Within ML-r2SCAN+rVV10, Ca₃SbN in P6₃/mmc (remark: without LO-TO splitting) is found to have a highest zone-center phonon of 566 cm-1.
Within ML-r2SCAN+rVV10, 1L SnS₂ on a Ru(0001) electrode is found to have a unrelaxed work of separation of 6.29 J/m².
Within ML-DFT (r2SCAN), AgSn in Cmcm is found to have a shear modulus of 17.9 GPa.
NiSb₂F₁₂ in P-1 was studied in ML-r2SCAN+rVV10 (remark: without LO-TO splitting), where its highest zone-center phonon equals 703 cm-1.
the cubic CsPbF₃(100)/rhombohedral MoS₂(0001) heterojunction was studied in ML-r2SCAN+rVV10 with HSE06 band edges, where its valence offset (film less substrate) equals 0.82 eV.
Within ML-DFT (r2SCAN), HfZr₂Ge₂ in P4/mbm is found to have a formation energy of -0.83 eV/atom.
Within ML-DFT (r2SCAN), Ge₂IrSi₃ in Cm is found to have a bulk modulus of 119 GPa.
Within ML-r2SCAN+rVV10 with HSE06 band edges, the orthorhombic Ta₃N₅(110)/trigonal MgCl₂(0001) heterojunction is found to have a valence offset (film less substrate) of 3.26 eV.
a monoclinic Nb₂Se(100) contact to monoclinic InTaO₄(010) was studied in ML-r2SCAN+rVV10 with HSE06 band edges (remark: this method failed a lab check), where its electron barrier equals 1.24 eV.
1L GaTe on a Sn(100) electrode was studied in ML-r2SCAN+rVV10, where its unrelaxed work of separation equals 0.32 J/m².
Y2IrZr2 in C2/m was studied in ML-DFT (r2SCAN), where its shear modulus equals 33.1 GPa.
Os(0001)/SrO(001) was studied in ML-r2SCAN+rVV10 (remark: this method failed a lab check), where its work of separation equals 0.96 J/m².
Within ML-r2SCAN with HSE06 band edges, N-terminated diamond(001) covered by CoSi₂ (remark: this method failed a lab check) is found to have an electron barrier of 3.16 eV.
Dilute-limit Se incorporation in Sc in P6/mmm was studied in ML-DFT (r2SCAN), where its heat of solution from its element equals -2.21 eV.
Al-Mg-Hf-O glass (cation ratio Al:Mg:Hf = 84:12:4) was studied in ML-r2SCAN+rVV10 (remark: a learned potential made the glass), where its formation energy equals -3.23 eV/atom.
A Co-on-W substitution (CoW) in WO₃ in P-1 (in the growth that favours it most) was studied in ML-r2SCAN with HSE06 band edges (remark: further charges may be stable), where its formation energy with Fermi level in mid gap equals 4.04 eV.
Within ML-hybrid DFT (HSE06), a vanadium-on-Co substitution in YCoO₃ in Pnma (remark: further charges may be stable) is found to have a transition level above valence band (0/-1) of 2.77 eV.
The (01-12) surface of FeAsO4 in P3121 was studied in an ML model of the study of adsorption in HSE06+D4 (starting from r2SCAN's structures), where its adsorption energy of H by HSE06+D4 equals -1.21 eV.
Ba₃Al₂P₄ (10-1) in C2/c (from the bulk band edges) was studied in ML-hybrid DFT (HSE06), where its ionization potential equals 3.62 eV.
Within ML-DFT (r2SCAN), TlSc₂ClO₈ in Cmmm is found to have a hole mass of 2.07 m_e.
Within ML-DFT (r2SCAN), CoPt2Pd in P4/mmm is found to have a plasma frequency of 6.63 eV.
Li₄Mg₂GaCu in Cmm2 was studied in ML-DFT (r2SCAN), where its resistivity at 300 K equals 9.3 μΩ cm.
Within an ML model of a learned potential, amorphous Ta58Sb34La8 oxynitride with 8% N is found to have a density of 6.09 g/cm³.
A neutral vacancy on the Te sublattice (VTe) in CsYTe₂ in P4/mmm (Te-rich) was studied in ML-r2SCAN+rVV10, where its formation energy equals 4.13 eV.
Within ML-r2SCAN+rVV10, Hf-Ga-W-Ti-O glass (cation ratio Hf:Ga:W:Ti = 61:17:15:7) (remark: a learned potential made the glass) is found to have a Young's modulus of 111 GPa.
Sr₂AgO₂Cl in R-3m was studied in ML-DFT (r2SCAN), where its formation energy equals -2.31 eV/atom.
The (Fe_Sn + Sn_Fe) defect complex in Ta₂Fe₄ZnSn in P4/mmm (charge: 0) was studied in ML-r2SCAN+rVV10, where its energy to exchange two nearby atoms equals 0.92 eV.
LuAl₃O₆ in Pna2₁ was studied in ML-DFT (r2SCAN), where its formation energy equals -3.44 eV/atom.
Within ML-DFT (r2SCAN), Sr₂MnHfO₆ in C2/m is found to have an electron effective mass of 0.64 m_e.
La₃Fe₂BiW₂ in Imm2 was studied in ML-DFT (r2SCAN), where its mean linear thermal expansion at 300 K equals 8.9 ppm/K.
Within ML-DFT (r2SCAN), Si-B-Al-O glass (cation ratio Si:B:Al = 41:33:26) (remark: a learned potential made the glass) is found to have a static dielectric constant of 4.38.
Within ML-r2SCAN+rVV10, Sr2Ga2Te5 in Cc is found to have a bulk modulus of 27.3 GPa.